| formula | space group | theory | result |
|---|---|---|---|
| Ca-Co-Sn compound CaCoSn3 | I4mm, No. 107 | ML-r2SCAN meta-GGA | first (lowest) plasmon energy 13.6 eV |
| CoO12P4Zn | P-1, No. 2 | ML-r2SCAN meta-GGA | separation of the two highest valence bands in the VBM spin channel 0.019 eV |
| C12H26N6O8 | P-1 | ML-r2SCAN+rVV10 shifted to the HSE06 gap | optical absorption coefficient for vertical transitions at a wavelength of 589 nm 0.0 per μm |
| beryllium scandium rhodium oxide BeScRhO4 | Imma, No. 74 | ML-r2SCAN meta-GGA | αe 1.43 |